# Predictions of a model fitted to DFT for possibly hypothetical materials

ML-r²SCAN gives GaN(000-1) contacted by TiGe₂ a specific interface energy γi of 1.2 J m-2.
ML-r²SCAN predicts that O-terminated diamond(100) contacted by NbB₂ has a specific interface energy γi of -3.0 J m-2.
ML-r²SCAN predicts that GaP(110) contacted by Er has a specific interface energy γi of -3.1 J m-2.
ML-r²SCAN gives NiSi on GaN(000-1) a specific interface energy γi of 1.4 J m-2.
ML-r²SCAN gives 3C-SiC(110) contacted by LaRu₂ a specific interface energy γi of 1.2 J m-2.
ML-r²SCAN predicts that GaN(0001) contacted by YC₂ has a specific interface energy γi of 0.7 J m-2.
ML-r²SCAN predicts that Si(100) contacted by MgGa₂, with segregated Ag has a specific interface energy γi of 0.8 J m-2.
ML-r²SCAN gives AlAs(001) contacted by Ti₅Si₃ a specific interface energy γi of 0.8 J m-2.